crystal, theory, remark, Young's modulus (Y) [GPa]
amorphous B0.54Al0.26Si0.14W0.06Ox, ML-r2SCAN+rVV10, a learned potential made the glass, 47.8
amorphous Zr0.43La0.25Ta0.18Ga0.14Ox, ML-r2SCAN+rVV10, a learned potential made the glass, 109
"Ta–Hf–P glass (64 at.% Ta, 19 at.% Hf and 17 at.% P)", ML-r²SCAN, a learned potential made the glass; the modulus is about 15% above a fully relaxed glass's, 160
"amorphous Zn–Se–S (14 at.% Zn, 67 at.% Se and 19 at.% S)", ML-r2SCAN+rVV10, a learned potential made the glass, 15.6